Estimated by a model fitted to DFT

Task: estimate the ML-estimated hybrid DFT (HSE06) result for an arsenic–sodium defect pair (AsHf–NaHf) in o-HfO2 in No. 29.
Answer: binding energy (positive if they attract) (As_Hf(+1) + Na_Hf(-3) → As_Hf–Na_Hf(-2)) 1.09 eV